Surrogate-model predictions

## monoclinic hafnia, La_Hf-N_i complex
estimated HSE06 hybrid DFT results
remark: shallow levels aren't counted
ε(2-/4-) − E_v: 3.92 eV